Estimated by a model fitted to DFT

Ni(001) on Zr-ended SrZrO3(010) (orthorhombic perovskite structure) by ML-r2SCAN+rVV10 (remark: this method failed a lab check: a work of adhesion's change between two substrates) -> ideal work of separation 1.8 J m-2